ML-r²SCAN predicts that Au4In3Tl2Ti3 [P4/mmm] has a resistivity times mean free path along best axis of 15.4 ×10⁻¹⁶ Ω m². ML-r²SCAN predicts that Ga2Rh3Al [P6/mmm] has a resistivity times mean free path along best axis of 5.38 ×10⁻¹⁶ Ω m². ML-r²SCAN predicts that Rh3Ru2Ir4CrTi4 [P4/mmm] has a resistivity times mean free path along best axis of 10.3 ×10⁻¹⁶ Ω m². ML-r²SCAN predicts that Ga10NiLa3 [Pmmm] has a resistivity times mean free path along best axis of 18.7 ×10⁻¹⁶ Ω m². ML-r²SCAN gives Ir2NiCuGa4Ba2 [P4/mmm] a resistivity times mean free path along best axis of 18.2 ×10⁻¹⁶ Ω m². ML-r²SCAN predicts that Co9Ni3In [Ibam] has a resistivity times mean free path along best axis of 9.6 ×10⁻¹⁶ Ω m². ML-r²SCAN predicts that CuNi3P8 [C2/m] has a resistivity times mean free path along best axis of 18.3 ×10⁻¹⁶ Ω m². ML-r²SCAN gives ZnAlHo [R-3m] a resistivity times mean free path along best axis of 14.6 ×10⁻¹⁶ Ω m². ML-r²SCAN gives GaIn2PdBa [I4mm] a resistivity times mean free path along best axis of 13.4 ×10⁻¹⁶ Ω m². ML-r²SCAN gives Sn4Ni2Fe [C2/m] a resistivity times mean free path along best axis of 12.3 ×10⁻¹⁶ Ω m². ML-r²SCAN predicts that Co9VSc2 [P4/mmm] has a resistivity times mean free path along best axis of 11.3 ×10⁻¹⁶ Ω m². ML-r²SCAN predicts that RuPd2Ir2In5 [P4/mmm] has a resistivity times mean free path along best axis of 12.0 ×10⁻¹⁶ Ω m². ML-r²SCAN predicts that Ag2Cu6Ga [C2/m] has a resistivity times mean free path along best axis of 8.8 ×10⁻¹⁶ Ω m². ML-r²SCAN gives Rh3Co3Sr2 [Cmmm] a resistivity times mean free path along best axis of 16.6 ×10⁻¹⁶ Ω m². ML-r²SCAN predicts that Ga2Mn [Pnma] has a resistivity times mean free path along best axis of 15.6 ×10⁻¹⁶ Ω m². ML-r²SCAN predicts that Ga6ZnPdFe8 [Pmmm] has a resistivity times mean free path along best axis of 15.9 ×10⁻¹⁶ Ω m². ML-r²SCAN predicts that Co4Ni4Ir [Pna21] has a resistivity times mean free path along best axis of 8.8 ×10⁻¹⁶ Ω m². ML-r²SCAN predicts that Al3Mg4Ti [P4/mmm] has a resistivity times mean free path along best axis of 16.0 ×10⁻¹⁶ Ω m². ML-r²SCAN gives CeZrB2Ir3Pd3 [C2] a resistivity times mean free path along best axis of 18.5 ×10⁻¹⁶ Ω m². ML-r²SCAN gives Np2La4As [I-42d] a resistivity times mean free path along best axis of 39.9 ×10⁻¹⁶ Ω m². ML-r²SCAN predicts that ZnAu2Pd5 [I4/mmm] has a resistivity times mean free path along best axis of 9.6 ×10⁻¹⁶ Ω m². ML-r²SCAN gives Ga3ZnAg [P2_1/m] a resistivity times mean free path along best axis of 9.6 ×10⁻¹⁶ Ω m². ML-r²SCAN gives Ga2La4Au3 [P3m1] a resistivity times mean free path along best axis of 26.5 ×10⁻¹⁶ Ω m². ML-r²SCAN gives SnHfSb [Pca2_1] a resistivity times mean free path along best axis of 15.6 ×10⁻¹⁶ Ω m².